ML estimates for possibly hypothetical materials

Ho2Pt9Zn3 [C2/c], (201)-oriented surface
functional: ML-r²SCAN
γ_surf: 1.6 J/m²

amorphous Zn61Y39 oxide
functional: ML-r2SCAN+rVV10
remark: a learned potential made the glass
ΔEf: -2.5 eV atom⁻¹

K2ZnSnCl6 [P1]
functional: ML-r2SCAN+rVV10
electron effective mass m*: 1.2 m_0

NpWS3O3 [P-4m2], (112)-oriented surface, from the bulk band edges
functional: ML-r²SCAN
IP: 5.8 eV

Pd2Pt3Ga2 [P4/nbm]
functional: ML-r2SCAN, quasi-harmonic to first order
average linear CTE at 300 K (r2SCAN): 12 10⁻⁶/K

SFeBr5 [P2_1], temp. 300 K
functional: ML-r²SCAN
phonon thermal conductivity of the isotopically pure crystal: 0.4 W/mK

HoMo3B2 [P6/mmm]
functional: ML-r²SCAN
ΔHf: -0.3 eV atom⁻¹

amorphous In64Sn24Ge12 oxide
functional: ML-r²SCAN
remark: a learned potential made the glass
static dielectric constant: 15